ML estimates for materials that may not exist (not first-principles results)

ML-DFT-r2SCAN predicts that amorphous Co57N35Ti8 (remark: a learned potential made the glass; the modulus is about 15% above a fully relaxed glass's) has a Young's modulus of 152 GPa. ML-DFT-r2SCAN predicts that amorphous Mo49Al38B13 (remark: a learned potential made the glass; the modulus is about 15% above a fully relaxed glass's) has a Young's modulus of 176 GPa. ML-DFT-r2SCAN predicts that Co67Cu6Si20B7 metallic glass (at.%) (remark: a learned potential made the glass; the modulus is about 15% above a fully relaxed glass's) has a Young's modulus of 169 GPa. ML-r2SCAN+rVV10 gives a-HfO2–Y2O3–Ta2O5 (85.1 mol% HfO2, 10.9 mol% Y2O3, 4 mol% Ta2O5) (remark: a learned potential made the glass) a Young's modulus of 140 GPa. ML-DFT-r2SCAN predicts that Mg57Fe19Ti18Ni6 metallic glass (at.%) (remark: a learned potential made the glass; the modulus is about 15% above a fully relaxed glass's) has a Young's modulus of 59 GPa. ML-r2SCAN+rVV10 predicts that a-La0.86Al0.09Si0.05O0.48N0.69 (remark: a learned potential made the glass) has a Young's modulus of 73 GPa. ML-r2SCAN+rVV10 predicts that a-Fe48H52 (at.%, mass density 2.019 g cm⁻³) (remark: a learned potential made the glass) has a Young's modulus of 146 GPa. ML-DFT-r2SCAN predicts that amorphous W51B30Si19 (remark: a learned potential made the glass; the modulus is about 15% above a fully relaxed glass's) has a Young's modulus of 259 GPa. ML-r2SCAN+rVV10 predicts that a-P2O5 (remark: a learned potential made the glass) has a Young's modulus of 55 GPa. ML-r2SCAN+rVV10 predicts that amorphous Zn51Ca37In12 oxide (remark: a learned potential made the glass) has a Young's modulus of 83 GPa. ML-DFT-r2SCAN gives Fe61Co24B10C5 metallic glass (at.%) (remark: a learned potential made the glass; the modulus is about 15% above a fully relaxed glass's) a Young's modulus of 164 GPa. ML-r2SCAN+rVV10 predicts that a-Sn19Te30S51 (at.%) (remark: a learned potential made the glass) has a Young's modulus of 21 GPa. ML-r2SCAN+rVV10 predicts that a-Ge31As28S41 (at.%) (remark: a learned potential made the glass) has a Young's modulus of 29 GPa. ML-DFT-r2SCAN gives Fe85Pb6Co4P5 metallic glass (at.%) (remark: a learned potential made the glass; the modulus is about 15% above a fully relaxed glass's) a Young's modulus of 123 GPa. ML-r2SCAN+rVV10 gives a-HfO2–La2O3–Al2O3 (72.6 mol% HfO2, 15.3 mol% La2O3, 12.1 mol% Al2O3) (remark: a learned potential made the glass) a Young's modulus of 124 GPa. ML-r2SCAN+rVV10 predicts that a-HfO2–ZrO2–Ta2O5 (68.8 mol% HfO2, 27.1 mol% ZrO2, 4.2 mol% Ta2O5) (remark: a learned potential made the glass) has a Young's modulus of 144 GPa.